Estimates, from a fitted model

compound | ML-estimated energy gap [eV]
Co2Te0.32FeSe3.68 = 0.19
Cu0.5GePb1.55Nd0.2S4 = 1.62
La2YbO4F = 3.64
tetragonal Ba2Ti0.94Mn0.06O4 (#139) = 2.60
Ba3KO6Ta = 4.10
BaAuGa0.2In0.8Se3 = 1.82
ZnGaAl0.99Zr0.01Se4 = 2.90
In0.9Sn0.1NdSe3 = 1.34
Cu2SSe4 = 1.14
GdBr0.03Cl0.97O = 5.72
anti-bixbyite beryllium phosphide = 1.51
tetragonal AgBiTe0.06SO0.94 (#129) = 1.33
CsInTe6 = 0.99
AgSn0.84Bi0.16Se2 = 0.62
Bi2Br2CrO17Te2 = 2.63
In2.085S2.7Pd0.3 = 1.56
Ba0.8Sr1.2ZnWO6 = 3.59
Cd0.3Mg0.7Te = 2.72
trigonal ClLuTe (#156) = 2.29
Nb2Cu3AsSe11 (Cc) = 1.05
SnH5P2CBr3 (Pm-3m) = 2.57
Co2Gd2Na2O10Te = 2.30
EuHgGeS4 = 2.35
I13K4LiSe2 = 1.39